Surrogate-model predictions

As migration by the interstitial mechanism in HfO2 (P21/c) (monoclinic, charge +5) was studied in ML-predicted r²SCAN, where its migration barrier equals 2.86 eV.

Within ML-estimated HSE, a defect pair of Na in an interstitial position and substitutional Mg on the Si site in alpha-quartz SiO2 is found to have a binding energy (positive if they attract) (Mg_Si(+1) + Na_i(+1) → Mg_Si–Na_i(+2)) of 0.1 eV.

Within estimated HSE, a defect pair of H in an interstitial position and Cr in an interstitial position in cubic MgO (No. 225) is found to have a binding energy (positive if they attract) (Cr_i(0) + H_i(+1) → Cr_i–H_i(+1)) of 1.46 eV.

V_Al-mediated Ta_Al diffusion in zinc-blende AlAs (-1 charge state) was studied in ML-estimated r²SCAN, where its migration barrier equals 2.06 eV.

Within ML-estimated HSE, a defect pair of substitutional W on the Sn site and substitutional Al on the Sn site in cassiterite (SnO2) is found to have a binding energy (positive if they attract) (Al_Sn(-1) + W_Sn(+1) → Al_Sn–W_Sn(0)) of 0.56 eV.

A defect pair of N at a substitutional site and Mg at a substitutional site in diamond cubic Si was studied in surrogate HSE, where its binding energy (positive if they attract) (Mg_Si(-1) + N_Si(+1) → Mg_Si–N_Si(0)) equals 2.34 eV.

F on N's site next to Se on N's site in h-BN (P63/mmc) was studied in ML-predicted HSE (remark: shallow levels aren't counted), where its transition level below conduction band (+2/+1) equals 3.84 eV.

W on La's site next to interstitial Na in hexagonal La2O3 (P-3m1) was studied in ML-HSE (remark: shallow levels aren't counted), where its transition level above valence band (0/-1) equals 4.45 eV.

A defect pair of C in an interstitial position and substitutional Bi on the Si site in zinc-blende SiGe (No. 216) (atomically ordered alloy) was studied in ML-estimated HSE, where its binding energy (positive if they attract) (Fermi level at the valence band's top) equals 0.25 eV.

A defect pair of substitutional Zn on the Mo site and substitutional La on the Mo site in 2H-MoS2 (No. 194) was studied in surrogate HSE (remark: shallow levels aren't counted), where its transition level above valence band (-1/-2) equals 0.71 eV.

Within ML-HSE, a defect pair of substitutional Si on the La site and substitutional Mg on the Al site in rhombohedral LaAlO3 (No. 167) is found to have a binding energy (positive if they attract) (Mg_Al(+1) + Si_La(+2) → Mg_Al–Si_La(+3)) of 0.71 eV.

Pd migration by the interstitial mechanism in Si3N4 (P63/m) (β-phase, charge +1) was studied in surrogate r²SCAN, where its migration barrier equals 0.28 eV.

V_C-mediated Cu_C diffusion in diamond-cubic C (-1 charge state) was studied in surrogate HSE, where its migration barrier equals 8.13 eV.

Within estimated HSE, Mo interstitial migration in corundum Al2O3 (+4 charge state) is found to have a migration barrier of 3.89 eV.

Within ML-HSE, a defect pair of H in an interstitial position and substitutional Te on the O site in beta-Ga2O3 (No. 12) (remark: shallow levels aren't counted) is found to have a transition level below conduction band (+5/+3) of 3.55 eV.

A defect pair of Na in an interstitial position and substitutional Sn on the Ga site in ZB GaAs was studied in estimated HSE, where its binding energy (positive if they attract) (between neutral defects) equals -0.03 eV.

Li migration by the interstitial mechanism in InGaAs2 (P-4m2) (ordered zinc-blende, charge +1) was studied in ML-predicted HSE, where its migration barrier equals 0.46 eV.

A defect pair of a Zr monovacancy and substitutional P on the Hf site in monoclinic HfZrO4 (No. 7) (atomically ordered alloy) was studied in ML-HSE (remark: shallow levels aren't counted), where its transition level above valence band (-5/-7) equals 5.55 eV.

Ti migration by the interstitial mechanism in ZnSe (F-43m) (zinc-blende, charge 0) was studied in ML-predicted r²SCAN, where its migration barrier equals 1.12 eV.

V_Si-mediated Cr_Si diffusion in 4H-SiC (+2 charge state) was studied in ML-predicted r²SCAN, where its migration barrier equals 5.56 eV.

A defect pair of substitutional Te on the O site and substitutional Nb on the Ti site in rutile TiO2 (No. 136) was studied in ML-estimated HSE, where its binding energy (positive if they attract) (Nb_Ti(+1) + Te_O(0) → Nb_Ti–Te_O(+1)) equals 0.03 eV.

A defect pair of Cr in an interstitial position and substitutional N on the Se site in 2H-WSe2 was studied in surrogate HSE (remark: shallow levels aren't counted), where its transition level below conduction band (+1/0) equals 0.21 eV.

V_Cd-mediated K_Cd diffusion in zinc-blende CdTe (-3 charge state) was studied in ML-estimated r²SCAN, where its migration barrier equals 1.56 eV.

A defect pair of substitutional S on the As site and substitutional Ge on the B site in zinc-blende BAs was studied in estimated HSE (remark: shallow levels aren't counted), where its transition level above valence band (+2/0) equals 0.89 eV.

Within surrogate HSE, a defect pair of substitutional Ag on the Zr site and substitutional Ag on the Zr site in zircon-type ZrSiO4 is found to have a binding energy (positive if they attract) (between neutral defects) of 0.64 eV.

A defect pair of substitutional In on the Zr site and substitutional Cl on the O site in m-ZrO2 was studied in ML-estimated HSE, where its binding energy (positive if they attract) (Fermi level at the conduction band's bottom) equals 0.9 eV.

Within surrogate HSE, a defect pair of an O interstitial and substitutional Sb on the Y site in C-type Y2O3 is found to have a binding energy (positive if they attract) (between neutral defects) of 3.56 eV.

Within ML-estimated HSE, a defect pair of substitutional C on the Cu site and substitutional Be on the Cu site in cubic Cu2O (No. 224) (remark: shallow levels aren't counted) is found to have a transition level above valence band (+2/+1) of 0.67 eV.

Within ML-estimated HSE, a defect pair of C in an interstitial position and substitutional F on the N site in wurtzite GaN is found to have a binding energy (positive if they attract) (F_N(+2) + C_i(0) → F_N–C_i(+2)) of 0.93 eV.

Sb interstitial migration in zinc-blende ZnTe (-1 charge state) was studied in ML-predicted HSE, where its migration barrier equals 0.73 eV.

Within ML-predicted HSE, a defect pair of substitutional Ti on the W site and substitutional Cl on the S site in tungstenite (WS2) (No. 194) is found to have a binding energy (positive if they attract) (Fermi level at mid-gap) of 1.55 eV.

A defect pair of substitutional Fe on the Al site and substitutional Ca on the Al site in wurtzite AlN (No. 186) was studied in ML-HSE (remark: shallow levels aren't counted), where its transition level below conduction band (-1/-2) equals 1.62 eV.